Calculated results with some random noise added

When Mg on Al's site in theta-Al2O3 (C2/m) is calculated with approximate HSE, the E(0/+1) - E_VBM is 0.25 eV.
When the F_{i}–H_{i} center in monoclinic O2Zr (P2_1/c) is calculated with approximate HSE (remark: F_i–H_i can rearrange into a lower defect), the E(−2/0) - E_VBM is 4.57 eV.
When the C_{O}–F_{O} center in HfO2 (Pca2_1) is calculated with approximate HSE, the E(+1/+2) - E_VBM is 3.22 eV.